{"compound": "glassy Si32.7Nb2.1O54.1N11.1", "method": "ML-r2SCAN+rVV10", "remark": "a learned potential made the glass", "ΔEf [eV/atom]": -2.56}
{"compound": "glassy Ta25.1Bi4.8O70.1", "method": "ML-r2SCAN+rVV10", "remark": "a learned potential made the glass", "ΔEf [eV/atom]": -2.84}
{"compound": "amorphous Al52Hf37Si11 oxynitride with 45% N", "method": "ML-r2SCAN+rVV10", "remark": "a learned potential made the glass", "ΔEf [eV/atom]": -2.46}
{"compound": "amorphous In49Zn36Sn15 oxide", "method": "ML-r2SCAN+rVV10", "remark": "a learned potential made the glass", "ΔEf [eV/atom]": -1.70}
{"compound": "glassy Ga23.2B11.6In5.2O60", "method": "ML-r2SCAN+rVV10", "remark": "a learned potential made the glass", "ΔEf [eV/atom]": -2.12}
{"compound": "glassy La18.3Hf9.9Nb7O64.8", "method": "ML-r2SCAN+rVV10", "remark": "a learned potential made the glass", "ΔEf [eV/atom]": -3.60}
{"compound": "glassy P28.2B2.2Sn1.3O52.6N15.7", "method": "ML-r2SCAN+rVV10", "remark": "a learned potential made the glass", "ΔEf [eV/atom]": -1.98}
{"compound": "glassy cobalt-boron-nitrogen (76 at.% Co, 17 at.% B and 7 at.% N)", "method": "ML-r²SCAN", "remark": "a learned potential made the glass", "ΔEf [eV/atom]": 0.06}
{"compound": "amorphous Si39Zr31Y30 oxynitride with 30% N", "method": "ML-r2SCAN+rVV10", "remark": "a learned potential made the glass", "ΔEf [eV/atom]": -2.85}
{"compound": "amorphous Fe52Al39Si9 oxide", "method": "ML-r2SCAN+rVV10", "remark": "a learned potential made the glass", "ΔEf [eV/atom]": -2.64}
{"compound": "amorphous copper-lanthanum (56 at.% Cu and 44 at.% La)", "method": "ML-r²SCAN", "remark": "a learned potential made the glass", "ΔEf [eV/atom]": -0.10}
{"compound": "glassy germanium-tellurium-selenium (18 at.% Ge, 48 at.% Te and 34 at.% Se)", "method": "ML-r2SCAN+rVV10", "remark": "a learned potential made the glass", "ΔEf [eV/atom]": -0.02}